Surrogate-model predictions

P63/mmc Mo2GaC(10-10) on P63/mmc Ru2B3(10-10)
functional: ML-predicted r2SCAN+rVV10
work of separation: 3.02 J/m²

Fm-3m TiN(100) on Pnma PdGe(111)
functional: ML-predicted r2SCAN+rVV10
work of separation: 1.5 J/m²